Surrogate-model predictions

## cubic O3 Sc2 (space group Ia-3), diffusion of interstitial Mo, bixbyite, +3 charge state
surrogate HSE06 results
migration barrier: 2.37 eV

## C (space group Fd-3m), N on C's site next to interstitial vanadium (V, which isn't a vacancy)
ML-estimated HSE06 results
remark: shallow levels aren't counted
(+/0) defect level above the top of the valence band: 2.96 eV

## 2H-WSe2, Sn dopant on a W site complexed with a Ge dopant on a W site (SnW–GeW)
ML-estimated HSE06 results
binding energy (neutral defects, positive means attraction): -0.03 eV

## cubic Y2O3 (space group Ia-3), Cl dopant on an O site complexed with a Be dopant on an Y site (ClO–BeY)
ML-estimated HSE06 results
binding energy (Fermi level at the conduction band minimum, positive means attraction): 1.46 eV

## 4H-SiC, Sn dopant on a Si site complexed with a F dopant on a C site (SnSi–FC)
estimated HSE06 results
remark: shallow levels aren't counted
acceptor ionization energy (0/−): 2.93 eV

## beta-Ga2O3 (space group C2/m), Ta dopant on a Ga site complexed with a Ca dopant on a Ga site (TaGa–CaGa)
estimated HSE06 results
binding energy (Ca_Ga^- + Ta_Ga^2+ -> (Ca_Ga-Ta_Ga)^+, positive means attraction): 1.03 eV

## hexagonal Be1 O1 (space group P6_3mc), diffusion of interstitial S, wurtzite, -2 charge state
estimated r²SCAN results
migration barrier: 2.5 eV

## InGaZnO4 (space group P2/m), B on In's site next to La on Zn's site, an ordered alloy
ML-HSE06 results
remark: shallow levels aren't counted
(2+/+) defect level above the top of the valence band: 0.09 eV

## monoclinic ZrO2, W dopant on a Zr site complexed with a Si dopant on a Zr site (WZr–SiZr)
surrogate HSE06 results
binding energy (Fermi level in the middle of the gap, positive means attraction): 0.68 eV

## alpha-Al2O3, K interstitial complexed with a Sb dopant on an Al site (K_i–Sb_Al)
ML-HSE06 results
binding energy (Sb_Al^2+ + K_i^+ -> (Sb_Al-K_i)^3+, positive means attraction): -0.71 eV

## wurtzite GaN (space group P6_3mc), Fe interstitial complexed with a Re dopant on a Ga site (Fe_i–Re_Ga)
estimated HSE06 results
remark: shallow levels aren't counted
(4+/3+) defect level above the top of the valence band: 0.17 eV

## 2H-AlN, Mn dopant on an Al site complexed with a Hf dopant on an Al site (MnAl–HfAl)
ML-estimated HSE06 results
remark: shallow levels aren't counted
(+/0) defect level above the top of the valence band: 1.75 eV

## rhombohedral LaAlO3 (space group R-3c), S dopant on an O site complexed with a C dopant on an O site (SO–CO)
ML-predicted HSE06 results
binding energy (C_O^6+ + S_O^0 -> (C_O-S_O)^6+, positive means attraction): 1.45 eV

## cubic GaP, Cl interstitial complexed with a C dopant on a Ga site (Cl_i–C_Ga)
ML-estimated HSE06 results
binding energy (neutral defects, positive means attraction): 1.88 eV

## cubic Se1 Zn1 (space group F-43m), diffusion of interstitial Sc, zinc-blende, +1 charge state
ML-r²SCAN results
migration barrier: 1.16 eV

## monoclinic Hf1 O4 Zr1 (space group Pc), Ta dopant on a Zr site complexed with an Al dopant on a Zr site (TaZr–AlZr), ordered alloy
surrogate HSE06 results
remark: shallow levels aren't counted
(2+/+) defect level above the top of the valence band: 0.42 eV

## alpha-SnO, Si dopant on an O site complexed with a Ge dopant on a Sn site (SiO–GeSn)
ML-HSE06 results
remark: shallow levels aren't counted
(4+/0) defect level below the bottom of the conduction band: 0.28 eV

## HfO2 (space group Pca21), Mg on Hf's site next to P on O's site
ML-estimated HSE06 results
remark: shallow levels aren't counted
(+/−) defect level above the top of the valence band: 3.08 eV

## bixbyite In2O3 (space group Ia-3), Zr dopant on an In site complexed with a Si dopant on an O site (ZrIn–SiO)
estimated HSE06 results
binding energy (neutral defects, positive means attraction): 0.62 eV

## zinc-blende ZnS (space group F-43m), Be on Zn's site next to Na on Zn's site
estimated HSE06 results
remark: shallow levels aren't counted
acceptor ionization energy (0/−): 0.61 eV

## c-Si, substitutional Se impurity complexed with a substitutional Ag impurity (SeSi–AgSi)
ML-estimated HSE06 results
binding energy (Ag_Si^- + Se_Si^0 -> (Ag_Si-Se_Si)^-, positive means attraction): 2.07 eV

## zinc-blende GaAs, Li interstitial complexed with the Cu interstitial (Li_i–Cu_i)
ML-estimated HSE06 results
binding energy (Cu_i^+ + Li_i^+ -> (Cu_i-Li_i)^2+, positive means attraction): -0.14 eV

## TiC (space group Fm-3m), P migration by the vacancy mechanism, rock-salt, on Ti's site, paired with a vacancy of Ti
ML-r²SCAN results
migration barrier: 4.67 eV

## zinc-blende InP, F interstitial complexed with a Nb dopant on an In site (F_i–Nb_In)
surrogate HSE06 results
binding energy (Nb_In^0 + F_i^- -> (Nb_In-F_i)^-, positive means attraction): 0.34 eV

## Pt (space group Fm-3m), H migration by the interstitial mechanism, fcc
surrogate r²SCAN results
migration barrier: 0.6 eV

## rutile GeO2 (space group P4_2/mnm), Fe interstitial complexed with a Sc dopant on a Ge site (Fe_i–Sc_Ge)
ML-HSE06 results
remark: shallow levels aren't counted
(+/0) defect level above the top of the valence band: 2.47 eV

## ceria (CeO2), Zr dopant on a Ce site complexed with a Te dopant on an O site (ZrCe–TeO)
ML-HSE06 results
binding energy (Te_O^2- + Zr_Ce^0 -> (Te_O-Zr_Ce)^2-, positive means attraction): 0.91 eV

## beta-Si3N4, Si vacancy complexed with a Ta dopant on a Si site (VSi–TaSi)
surrogate HSE06 results
remark: shallow levels aren't counted
(−/2−) defect level above the top of the valence band: 2.63 eV

## h-BN (space group P6_3/mmc), H interstitial complexed with a La dopant on a B site (H_i–La_B)
ML-estimated HSE06 results
remark: shallow levels aren't counted
(+/−) defect level above the top of the valence band: 3.56 eV

## zircon-type ZrSiO4, Co interstitial complexed with a Mg dopant on a Si site (Co_i–Mg_Si)
surrogate HSE06 results
binding energy (Mg_Si^2- + Co_i^0 -> (Mg_Si-Co_i)^2-, positive means attraction): 0.55 eV

## tetragonal SrTiO3, Sn dopant on a Ti site complexed with an O antisite on the Ti site (SnTi–OTi)
surrogate HSE06 results
binding energy (O_Ti^+ + Sn_Ti^0 -> (O_Ti-Sn_Ti)^+, positive means attraction): -0.02 eV

## zinc-blende AlAs, K interstitial complexed with a Sn dopant on an Al site (K_i–Sn_Al)
ML-HSE06 results
binding energy (Fermi level at the valence band maximum, positive means attraction): -0.31 eV